Surrogate-model predictions

We ran ML-estimated HSE06 on Ga on Al's site next to interstitial Mn in wurtzite AlN and found that its pair binding energy (Ga_Al(0) + Mn_i(0) → Ga_Al–Mn_i(0)) is 0.12 eV.
We ran ML-HSE on an interstitial vanadium atom complexed with S on a lattice site in diamond cubic Si (Fd-3m, no. 227) (remark: shallow levels aren't counted) and found that its (2+/+) thermodynamic transition level above the valence band edge is 0.04 eV.
We ran estimated HSE on a complex of a carbon dopant on an oxygen site and a vanadium interstitial defect in monoclinic HfO2 (P21/c) (remark: shallow levels aren't counted) and found that its transition level above valence band (-2/-3) is 5.39 eV.
We ran ML-predicted HSE06 on migration of interstitial W in LaAlO3 (R-3c) (rhombohedral, charge +3) and found that its long-range migration barrier is 2.17 eV.
When the first-neighbour pair formed by As at a site normally held by Ge and Mg on the Ge sublattice in diamond-cubic Ge is calculated with surrogate HSE06, the binding energy (Fermi level at the valence band's top) is 1.02 eV.
When Bi migration by the interstitial mechanism in ZrO2 (P42/nmc) (tetragonal, charge +1) is calculated with surrogate r2SCAN, the activation energy for migration is 1.58 eV.
We ran surrogate HSE06 on Cd at a site normally held by In with one Al atom in place of a host Ga atom as its nearest neighbour in InGaZnO4 (P2/m) (an ordered alloy) and found that its binding energy (positive if they attract) (Al_Ga(0) + Cd_In(-1) → Al_Ga–Cd_In(-1)) is 0.04 eV.
When Ca on Ga's site next to P on Ga's site in beta-Ga2O3 (C2/m) is calculated with estimated HSE06, the binding energy (positive if they attract) (Ca_Ga(-1) + P_Ga(+2) → Ca_Ga–P_Ga(+1)) is 1.12 eV.
When substitutional Mo on the Y sublattice next to a Ni atom occupying an Y site in bixbyite Y2O3 is calculated with ML-predicted HSE06 (remark: shallow levels aren't counted), the -2/-3 thermodynamic level (from VBM) is 5.19 eV.
When the Y_Ga-N_i pair in wurtzite GaN is calculated with estimated HSE06, the binding energy (positive if they attract) (Fermi level at mid-gap) is 0.03 eV.
When interstitial Co next to interstitial O in SiGe, ordered as zinc blende (the real alloy is random) is calculated with ML-HSE06, the E_B (neutral) is 0.37 eV.
When the nearest-neighbour configuration of the Na_i defect and the Mg_Si substitutional defect in α-quartz SiO2 (P3221) is calculated with estimated HSE06 (remark: shallow levels aren't counted), the energy of the +2/+1 transition above the valence band top is 0.28 eV.
We ran ML-predicted HSE06 on In substituting for Mo with the Mo vacancy as its nearest neighbour in 2H-MoS2 (P63/mmc) (remark: shallow levels aren't counted) and found that its transition level for -2/-3 relative to the VBM is 0.89 eV.
We ran ML-estimated HSE06 on a complex of Sn substituting for Si and interstitial Li in beta-Si3N4 (P63/m) and found that its stabilization energy of the pair in Sn_Si(-2) + Li_i(-1) → Sn_Si–Li_i(-3) is 0.22 eV.
When a complex of C at a site normally held by Sn and a single C atom replacing Sn at nearest-neighbour separation in litharge-type SnO is calculated with ML-HSE06 (remark: shallow levels aren't counted), the E_C − ε(+2/0) is 0.26 eV.
We ran ML-r2SCAN on the -2 state of the W_Ga-V_Ga pair in GaP (F-43m) (zinc-blende) and found that its migration barrier is 2.45 eV.